# Properties predicted by machine learning for possibly hypothetical materials (not calculations)

crystal	space group	system	theory	remark	result
Gd2Ti2S7	C2/m	(110) surface, from the bulk band edges	ML-r2SCAN	-	ionization energy 6.5 eV
glassy Si0.44B0.36Y0.2O0.95N0.51	-	-	ML-r2SCAN	a learned potential made the glass	static k value 8
Y2Pt2O7	Imma	-	ML-G0W0 from HSE06 with spin-orbit coupling	-	predicted E_gap 3.2 eV
cubic InAs(110) on top of kesterite Cu2ZnSnS4(001)	-	-	ML-r2SCAN+rVV10	this method failed a lab check	work of separation per unit area 0.8 J m-2
single-layer WSSe (Se side down)/Ag(100)	-	-	ML-r2SCAN+rVV10 with HSE06 band edges	this method failed a lab check	Schottky barrier height for electrons 0.8 eV
CdZnS2	P-4m2	-	ML-r2SCAN	-	r2SCAN high-frequency relative permittivity 5.5
glassy Ba16Si5Te55Se24 (at.%)	-	-	ML-r2SCAN+rVV10	a learned potential made the glass	mass density ρ_m 5.2 g cm⁻³
LiNbO3-type magnesium metastannate	-	vanadium-on-Sn substitution	ML-HSE06	further charges may be stable	acceptor ionization energy (-/0) 3.4 eV
RaCa3Cu2O6	Cm	-	ML-r2SCAN	without LO-TO splitting	highest Γ-point phonon frequency 580 cm⁻¹
YZr2AlAgIr	R-3m	-	ML-r2SCAN	-	K_0 114 GPa
glassy Sn22Te13Se65 (at.%)	-	-	ML-r2SCAN+rVV10	a learned potential made the glass	E-modulus 19 GPa
(C,Pb)O_x-inserted amorphous SiO2/HfO2 (inserted cations: 75% C, 25% Pb)	-	-	ML-r2SCAN	a learned potential made the glass; this method failed a lab check; the HfO2 is largely crystalline	threshold voltage shift -0.84 V
Co3MnO8	R-3m	-	ML-r2SCAN+U+rVV10	-	predicted E_gap 1.6 eV
TiRe in contact with GaN(0001)	-	-	ML-r2SCAN	-	energy per unit interface area 1.2 J m-2
BiFeTeO6	P-31c	-	ML-r2SCAN	-	ε_s 28
tetragonal WSi2(001) on top of orthorhombic MoP2(010)	-	-	ML-r2SCAN+rVV10	this method failed a lab check	work of separation per unit area 2.2 J m-2